Approximate values: calculated results with some random noise added.

Property: charge-state transition level (+1/0) under the CBM; system: F on O's site next to a vacancy of Hf in monoclinic HfO2 (P21/c) (remark: the host may rearrange around F_O–v_Hf(+1); the host may rearrange around F_O–v_Hf(0)); approximate DFT-HSE06 value: 4.37 eV.
For C on La's site in hexagonal La2O3 (P-3m1) (remark: C_La(-3) can rearrange into a lower defect; C_La can rearrange into a lower defect; the host may rearrange around C_La(-3)), approximate DFT-HSE06 gives the charge-state transition level (+1/-3) under the CBM as about 1.44 eV.
Property: charge-state transition level (-2/-3) under the CBM; system: Be on Ga's site next to a vacancy of In in CuAu-I ordered InGaAs2 (P-4m2, an ordered alloy) (remark: Be_Ga–v_In(-3) can rearrange into a lower defect; Be_Ga–v_In can rearrange into a lower defect; at or just beyond a band edge in HSE06); approximate DFT-HSE06 value: 0.4 eV.
Method: approximate DFT-HSE06; property: charge-state transition level (+1/0) under the CBM; structure: Al-site Hf neighboring Al-site La (Hf<sub>Al</sub>–La<sub>Al</sub>) in α-Al<sub>2</sub>O<sub>3</sub> (R-3c); value: about 1.3 eV.
The approximate DFT-HSE06 functional places the charge-state transition level (0/-1) under the CBM for Si-site Ga neighboring O-site S (Ga<sub>Si</sub>–S<sub>O</sub>) in low quartz (SiO<sub>2</sub>) at about 5.2 eV.
For O-site N neighboring O-site N (N<sub>O</sub>–N<sub>O</sub>) in indium gallium zinc oxide InGaZnO<sub>4</sub> (P2/m, ordered arrangement of the alloy atoms), approximate DFT-HSE06 gives the charge-state transition level (+1/-1) under the CBM as about 0.57 eV.
The approximate DFT-HSE06 functional places the charge-state transition level (-2/-3) under the CBM for a nitrogen–silicon divacancy (V<sub>N</sub>–V<sub>Si</sub>) in Si<sub>2</sub>N<sub>2</sub>O (Cmc2<sub>1</sub>) (remark: v_N–v_Si(-2) can rearrange into a lower defect; v_N–v_Si(-3) can rearrange into a lower defect; v_N–v_Si(-3) may not be converged; v_N–v_Si can rearrange into a lower defect) at about 3.22 eV.
In the case of Hf-site La neighboring O-site N (La<sub>Hf</sub>–N<sub>O</sub>) in HfSiO<sub>4</sub> (I4<sub>1</sub>/amd) (remark: La_Hf–N_O(+1) has rearranged away from the named sites; the host may rearrange around La_Hf–N_O(+1)), the charge-state transition level (+1/0) under the CBM from approximate DFT-HSE06 is 5.51 eV.
As for O-site F neighboring Zr-site La (F<sub>O</sub>–La<sub>Zr</sub>) in zircon-type ZrSiO<sub>4</sub>, the charge-state transition level (+1/0) under the CBM with approximate DFT-HSE06 comes out at about 6.3 eV.
Going by approximate DFT-HSE06, the charge-state transition level (+1/0) under the CBM for antisite Zn on the Ga sublattice neighboring antisite Zn on the Ga sublattice (Zn<sub>Ga</sub>–Zn<sub>Ga</sub>) in indium gallium zinc oxide InGaZnO<sub>4</sub> (P2/m, ordered arrangement of the alloy atoms) should be 3.2 eV.
The approximate DFT-HSE06 value of the charge-state transition level (+1/0) under the CBM for Ti-site Ga neighboring Ti-site Nb (Ga<sub>Ti</sub>–Nb<sub>Ti</sub>) in rutile (TiO<sub>2</sub>) (remark: sensitive to the host's soft mode) is 3.71 eV.
Density functional theory with approximate DFT-HSE06 puts the charge-state transition level (+1/0) under the CBM for Al-site Si neighboring Al-site Y (Si<sub>Al</sub>–Y<sub>Al</sub>) in aluminum nitride AlN at about 0.41 eV.
